Estimated by a model fitted to DFT

bcc Nb(110) with a cubic TbHg(110) overlayer by ML-r2SCAN+rVV10 => work per unit area to separate the interface into two free surfaces 2.91 J/m²
R-3m Sb(0001) on Cmcm HfGe2(021) by ML-r2SCAN+rVV10 => work per unit area to separate the interface into two free surfaces 0.66 J/m²
rhombohedral RbSmO2(0001) with a hexagonal VP(10-10) overlayer by ML-r2SCAN+rVV10 (remark: this method failed a lab check: work of separation) => work per unit area to separate the interface into two free surfaces 0.39 J/m²
M'-GdTaO4(010) with a fcc Pt(110) overlayer by ML-r2SCAN+rVV10 (remark: this method failed a lab check: work of separation) => work per unit area to separate the interface into two free surfaces 1.12 J/m²
hexagonal Na3P(0001) with a hexagonal WC(10-10) overlayer by ML-r2SCAN+rVV10 (remark: this method failed a lab check: work of separation) => work per unit area to separate the interface into two free surfaces 1.02 J/m²
I4/mcm Mo5Ge3(101) on R3c BiAlO3(11-20) by ML-r2SCAN+rVV10 (remark: this method failed a lab check: work of separation) => work per unit area to separate the interface into two free surfaces 2.6 J/m²
monoclinic TaSe3(001) with a cubic ZrRu(110) overlayer by ML-r2SCAN+rVV10 => work per unit area to separate the interface into two free surfaces 2.33 J/m²
Pnma NiGe(001) on R-3c IrF3(01-12) by ML-r2SCAN+rVV10 (remark: this method failed a lab check: work of separation) => work per unit area to separate the interface into two free surfaces 2.26 J/m²
tetragonal Si3Ge(112) [diamond structure (110)] with a monoclinic BiO2(100) overlayer by ML-r2SCAN+rVV10 => work per unit area to separate the interface into two free surfaces 2.24 J/m²
I4/mcm Nb5Si3(110) on F-43m TaRuSb(110) by ML-r2SCAN+rVV10 (remark: this method failed a lab check: work of separation) => work per unit area to separate the interface into two free surfaces 3.33 J/m²
trigonal TiTe2(0001) with a monoclinic Ni5Ge3(100) overlayer by ML-r2SCAN+rVV10 => work per unit area to separate the interface into two free surfaces 1.26 J/m²
InSe(0001) [P63/mmc] with a L12 CuAu3(100) overlayer by ML-r2SCAN+rVV10 (remark: this method failed a lab check: work of separation) => work per unit area to separate the interface into two free surfaces 0.75 J/m²
rhombohedral NaInSe2(10-14) with a hexagonal Hf5Al3N(10-10) overlayer by ML-r2SCAN+rVV10 (remark: this method failed a lab check: work of separation) => work per unit area to separate the interface into two free surfaces 1.69 J/m²
α-Al(111) with a hexagonal MgB2(10-10) overlayer by ML-r2SCAN+rVV10 => work per unit area to separate the interface into two free surfaces 3.05 J/m²
Ni(001) on Ti2N(110) (anti-rutile structure) by ML-r2SCAN+rVV10 (remark: this method has passed no lab check, and failed one on pairs that react) => reversible work per unit area to separate the interface into two free surfaces 4.22 J/m²
R-3 Pd20Te7(11-20) on Pnma Co2Si(100) by ML-r2SCAN+rVV10 => work per unit area to separate the interface into two free surfaces 3.16 J/m²
orthorhombic SrNbO3(010) with a CsCl-type YbIn(100) overlayer by ML-r2SCAN+rVV10 => work per unit area to separate the interface into two free surfaces 1.98 J/m²
cubic Ir3Ge7(110) with a L10 MnPt(110) overlayer by ML-r2SCAN+rVV10 => work per unit area to separate the interface into two free surfaces 2.84 J/m²
Fm-3m MgO(100) on Fd-3m Ge(111) by ML-r2SCAN+rVV10 => work per unit area to separate the interface into two free surfaces 0.38 J/m²
Pm-3m LaAlO3(110) on Fddd Sc2Se3(001) by ML-r2SCAN+rVV10 => work per unit area to separate the interface into two free surfaces 1.42 J/m²
rhombohedral BaSnF6(01-12) with a ferroelectric orthorhombic ZrO2(100) overlayer by ML-r2SCAN+rVV10 => work per unit area to separate the interface into two free surfaces 1.11 J/m²
Ru(0001)/SnO2(100) by ML-r2SCAN+rVV10 (remark: this method failed a lab check: a work of adhesion's change between two substrates) => reversible work per unit area to separate the interface into two free surfaces 2 J/m²
cubic InP(110) with a fcc Co(100) overlayer by ML-r2SCAN+rVV10 (remark: this method failed a lab check: work of separation) => work per unit area to separate the interface into two free surfaces 2.49 J/m²
cubic HoTe(100) with a C15 NdMg2(100) overlayer by ML-r2SCAN+rVV10 => work per unit area to separate the interface into two free surfaces 1.33 J/m²
tetragonal TiAl3(001) with a L12 ScRh3(110) overlayer by ML-r2SCAN+rVV10 => work per unit area to separate the interface into two free surfaces 4.77 J/m²
Pm-3m TiIr3(110) on Pm-3m VIr3(100) by ML-r2SCAN+rVV10 => work per unit area to separate the interface into two free surfaces 6.01 J/m²
cubic K2Se(111) with a cubic SrMnO3(111) overlayer by ML-r2SCAN+rVV10 => work per unit area to separate the interface into two free surfaces 0.96 J/m²
R-3c IrF3(10-14) on R-3c AlF3(10-14) by ML-r2SCAN+rVV10 => work per unit area to separate the interface into two free surfaces 2.88 J/m²
orthorhombic AgCuS(110) with a fcc Au(110) overlayer by ML-r2SCAN+rVV10 (remark: this method failed a lab check: work of separation) => work per unit area to separate the interface into two free surfaces 1.5 J/m²
Fd-3m YNi2(111) on Pa-3 RuSe2(100) by ML-r2SCAN+rVV10 (remark: this method failed a lab check: work of separation) => work per unit area to separate the interface into two free surfaces 2.73 J/m²
cubic Li2S(111) with a grossite CaAl4O7(100) overlayer by ML-r2SCAN+rVV10 => work per unit area to separate the interface into two free surfaces 0.88 J/m²
orthorhombic antiperovskite Ba3GeO(010) with a tetragonal TiGa3(001) overlayer by ML-r2SCAN+rVV10 (remark: this method failed a lab check: work of separation) => work per unit area to separate the interface into two free surfaces 1.16 J/m²